| formula | space group | method | remark | predicted volume deformation potential of the minimum direct band gap [eV] |
|---|---|---|---|---|
| SrDyScTe4 | Pnma | ML-r2SCAN+rVV10 | 4f levels left out | 2.64 |
| K₂Cd₆O₇ (potassium cadmium oxide) | P4₂/mnm | ML-r2SCAN | - | -0.17 |
| CaCs₄Mn₂O₁₂Zn | Pbcm | ML-r2SCAN | - | 0.23 |
| Mg₅CaSb₄ (magnesium calcium antimonide) | P2 | ML-r2SCAN+rVV10 | - | 0.81 |
| TiV₂MoO₆ (titanium vanadium molybdenum oxide) | R3 | ML-r2SCAN+U | - | 0.98 |
| Sr₂Sc₂Pa₄O₁₅ (strontium scandium protactinium oxide) | C2/c | ML-r2SCAN | - | -1.37 |
| AlCo₂O₁₂P₃Sr | R3m | ML-r2SCAN+U | - | 0.87 |
| AsCl₁₇Ta₆ | C2 | ML-r2SCAN+U+rVV10 | - | 0.30 |
| BaPdTeO6 | P312 | ML-r2SCAN | - | -2.18 |
| AgSiTeO6 | C2/c | ML-r2SCAN | - | -0.36 |
| CsBrC2F8 | P21/m | ML-r2SCAN | - | -0.52 |
| F₇K₃N₂O₆Sb₂ | C2/m | ML-r2SCAN | - | 1.24 |
| CaGa₂O₄ (calcium gallium oxide) | P4₂/mbc | ML-r2SCAN | - | -3.81 |
| OSSn | P2₁/c | ML-r2SCAN+rVV10 | - | -0.65 |
| Na₃Cu₂AgO₄ (sodium copper silver oxide) | Pccm | ML-r2SCAN+U | - | -0.34 |
| CuScSe₂ (copper scandium selenide) | R3m | ML-r2SCAN | - | 0.42 |
| Cs₄CuO₈Rb₂Sn₂ | P1̄ | ML-r2SCAN | - | -0.38 |
| KGaHf₂O₆ (potassium gallium hafnium oxide) | Cmcm | ML-r2SCAN+rVV10 | - | -2.92 |
| NdNb2AsO9 | Cc | ML-r2SCAN | 4f levels left out | -1.62 |
| AgNaO₄Y₂ | Fdd2 | ML-r2SCAN | - | -3.03 |
| F₅PdSm | C2/c | ML-r2SCAN+rVV10 | 4f levels left out | 0.17 |
| BiFO₂Zn | P4mm | ML-r2SCAN | - | 0.74 |
| LaAgO₃ (lanthanum silver oxide) | Ama2 | ML-r2SCAN | - | -1.47 |
| F₂In₃NbO₄Se₂ | Pnma | ML-r2SCAN | - | -1.85 |